| crystal | functional | remark | work of separation per unit area [J/m^2] |
|---|---|---|---|
| RbCl(110) on a BiOBr(001) substrate | ML-r²SCAN+rVV10 | this method failed a lab check | 0.17 |
| Ir2Si(010) on a Ba2SnO4(001) substrate | ML-r²SCAN+rVV10 | this method failed a lab check | 1.16 |
| NiSi(001) on a Si3Sb4(10-10) (P31c) substrate | ML-r²SCAN+rVV10 | this method failed a lab check | 1.72 |
| TaAs(101) on a Ca4Sb2O(001) substrate | ML-r²SCAN+rVV10 | this method failed a lab check | 1.12 |
| Rb3AuO(100) on a polar orthorhombic ZrO2(110) substrate | ML-r²SCAN+rVV10 | this method failed a lab check | 1.41 |
| Im-3m Li(110) on Pnma Sr2Sn(001) | ML-r²SCAN+rVV10 | this method failed a lab check | 0.86 |
| MgO(100) on an YCuO2(11-20) substrate, lattice match 2 | ML-r²SCAN+rVV10 | this method failed a lab check | 0.93 |
| PbI2(0001) [4H polytype] on a Cs2HgO2(110) substrate | ML-r²SCAN+rVV10 | this method failed a lab check | 0.19 |
| P42/nmc Zn3P2(100) on Fd-3m Ge(100) | ML-r²SCAN+rVV10 | this method failed a lab check | 1.48 |
| PbSe(111) on a Ti2N(210) substrate | ML-r²SCAN+rVV10 | this method failed a lab check | 2.32 |
| Ca4As2O(001) on a BaAgSb(0001) substrate, lattice match 2 | ML-r²SCAN+rVV10 | this method failed a lab check | 0.62 |
| Fm-3m Al(100) on Pm-3m YPd3(110) | ML-r²SCAN+rVV10 | this method failed a lab check | 4.04 |
| ScSb(100) on a SnF4(001) substrate | ML-r²SCAN+rVV10 | this method failed a lab check | 0.91 |
| AuSn(10-11) on a MoSe2(0001) substrate | ML-r²SCAN+rVV10 | this method failed a lab check | 0.49 |
| ThP(100) on a GaGeTe(0001) substrate | ML-r²SCAN+rVV10 | this method failed a lab check | 0.61 |
| RuO2(100) on a NbP(101) substrate, lattice match 4 | ML-r²SCAN+rVV10 | this method failed a lab check | 3.17 |
| MoSe2(0001) on a Ta2O5(100) substrate | ML-r²SCAN+rVV10 | this method failed a lab check | 0.37 |
| ZnTe(110) on a NaMgF3(010) substrate | ML-r²SCAN+rVV10 | this method failed a lab check | 0.26 |
| LaMg3(100) on a Ge2Sb2Te5(0001) substrate | ML-r²SCAN+rVV10 | this method failed a lab check | 1.48 |
| SrSe(100) on a ZrRu(100) substrate | ML-r²SCAN+rVV10 | this method failed a lab check | 1.65 |
| YP(100) on a Cu(111) substrate | ML-r²SCAN+rVV10 | this method failed a lab check | 1.92 |
| SrZnO2(001) on a PtF4(010) substrate | ML-r²SCAN+rVV10 | this method failed a lab check | 1.84 |
| LaGaO3(001) on a CaTiO3(010) substrate | ML-r²SCAN+rVV10 | this method failed a lab check | 2.36 |
| PrCd(110) on a NdPt2(111) substrate | ML-r²SCAN+rVV10 | this method failed a lab check | 2.68 |
| P-3m1 Ba5Ta4O15(0001) on R-3m CdCN2(11-20) | ML-r²SCAN+rVV10 | this method failed a lab check | 0.76 |
| Pnma IrSi(101) on Fm-3m NaF(100) | ML-r²SCAN+rVV10 | this method failed a lab check | 0.44 |
| Li(111) on a Ti5Se4(110) substrate | ML-r²SCAN+rVV10 | this method failed a lab check | 1.05 |
| BaAg2(121) on a NbAs2(20-1) substrate | ML-r²SCAN+rVV10 | this method failed a lab check | 1.72 |
| PrBr3(10-10) on a Ti2AlN(0001) substrate | ML-r²SCAN+rVV10 | this method failed a lab check | 1.36 |
| TiAl(101) on a Bi(0001) substrate | ML-r²SCAN+rVV10 | this method failed a lab check | 1.14 |
| LaOBr(001) on a SrZnO2(001) substrate | ML-r²SCAN+rVV10 | this method failed a lab check | 0.58 |
| CaSe(100) on an In2O3(100) substrate | ML-r²SCAN+rVV10 | this method failed a lab check | 1.34 |